Note: every value here is a machine-learned estimate of the named method's result; none was calculated or measured. Some random noise has been added.

For the pair binding energy (neutral charge states, negative if unbound) for Te on the P sublattice and the Ca-on-Ga substitution in adjacent positions in the zinc-blende GaP lattice, the estimated HSE06 value is 2.46 eV.
The estimated HSE06 number for the neutral-pair binding energy (positive when the pair is more stable than its separate neutral parts) of substitutional F on the O site immediately neighbouring Se substituting for O in ZnO is -0.3 eV.
Estimated HSE06 neutral complex binding energy for N at a site normally held by As next to Si substituting for Ga in zinc-blende GaAs: 0.5 eV.
Property: binding energy (separated minus paired, all defects neutral); system: Mo at a site normally held by B next to the P_As substitutional defect in BAs; estimated HSE06 value: 0.7 eV.
Applied to Ag substituting for Ti and P occupying one O site in adjacent positions in the TiO2 (P42/mnm) lattice, estimated HSE06 gives the neutral-state binding energy as 4.6 eV.
Density functional theory with estimated HSE06 puts the pair binding strength (energy by which the neutral pair lies below its separate neutral constituents) for the first-neighbour pair formed by the Se-on-O substitution and an extra Ti atom between lattice sites in SrTiO3 at 0.5 eV.
When an extra S atom between lattice sites in the first coordination shell of an interstitial Au atom in ZnSe is treated with estimated HSE06, the binding energy (drop in energy from two distant neutral defects to one neutral pair) is about 1.47 eV.
We consider the Zn_i defect as a nearest neighbour of Ge at a site normally held by Ga in Ga2O3 (C2/m), for which the estimated HSE06 pair dissociation energy (energy needed to split the neutral pair into isolated neutral defects) is about -0.02 eV.
With exchange and correlation described by estimated HSE06, the pair binding strength (energy by which the neutral pair lies below its separate neutral constituents) for an extra Na atom on the monolayer directly beside an adsorbed N atom in monolayer MoS2 is 1.4 eV.
The estimated HSE06 data give the binding energy for a single Mo interstitial paired with S substituting for O at nearest-neighbour distance in ZrSiO4 (remark: all defects neutral) as about 0.52 eV.
The value we adopt for the estimated HSE06 pair binding energy (neutral charge states, negative if unbound) of a defect pair in tetragonal SrTiO3 with Mn at an interstitial site next to vanadium at an interstitial site is 2.3 eV.
Estimated HSE06 | monolayer WSe2 with one Ta atom adsorbed on the sheet sitting right next to Br substituting for Se | defect binding energy (pair and separate parts all uncharged, positive means bound) | 2.4 eV
What does estimated HSE06 give for the pair binding energy (neutral charge states, negative if unbound) of the first-neighbour pair formed by the Zr_i defect and Ti occupying one Ga site in GaP? about 1.3 eV.
The neutral complex binding energy obtained with estimated HSE06 for an extra vanadium atom on the monolayer and an extra C atom on the monolayer on neighbouring sites in monolayer MoS2 is 3.5 eV.
Going by estimated HSE06, the complex binding energy (sum of the two neutral formation energies minus that of the neutral pair) for the first-neighbour pair formed by one Pt atom in place of a host Ga atom and H substituting for P in GaP should be 1.7 eV.
Going by estimated HSE06, the binding energy (cost of moving the two defects far apart, all species neutral) for a pair of adjacent defects in Sc2O3 comprising the Na_Sc substitutional defect and one Co atom in an interstitial position should be 6.3 eV.
The entry for a defect pair in hafnon, HfSiO4 with one Re atom in place of a host Si atom next to Ta at a site normally held by Si records the estimated HSE06 defect-pair binding energy (all species neutral, positive for attraction) as about 4.30 eV.
